Surrogate-model predictions

We ran surrogate r2SCAN+rVV10 on Ir(111)/VTc(111) and found that its work of separation is 5.63 J/m².
We ran surrogate r2SCAN+rVV10 on YZn(100)/InTaO4(010) (remark: this method failed a lab check: work of separation) and found that its work of separation is 3.2 J/m².
When LaCu2(10-11)/NbC(100) is calculated with surrogate r2SCAN+rVV10, the work of separation is 2.08 J/m².
When RuB2(001)/Zr3O(0001) is calculated with surrogate r2SCAN+rVV10, the work of separation is 4.51 J/m².